Q: What does ML-r2SCAN give for the (11-2) surface of Y3Cu7Si4 in C2/m?
A: The surface formation energy is 1.42 J m-2.

Q: What does ML-HSE06 + spin-orbit coupling give for the junction between InxGa1−xSb (x = 0.4375) and Al0.625Ga0.375As0.125Sb0.875 (substrate: InP(001)) (remark: this method failed a lab check)?
A: The ΔE_c (second layer relative to the first layer) is 0.29 eV.

Task: estimate the ML-DD-RSH-CAM result for interstitial Cu in InAlN2 in I-42d (remark: further charges may be stable).
Answer: E(0/+) - E_VBM 3.05 eV

Q: What does ML-r2SCAN+rVV10 give for GeTe3Tl2(010) in P-1, No. 2?
A: The surface formation energy is 0.23 J m-2.